| formula | functional | remark | dielectric constant κ (static) |
|---|---|---|---|
| melt-quenched amorphous Y/Si-doped HfO2 (7 cation % Y and 4 cation % Si) | ML-r2SCAN | a learned potential made the glass | 18.5 |
| melt-quenched amorphous Si-doped La2O3 (24 cation % Si) | ML-r2SCAN | a learned potential made the glass | 20.8 |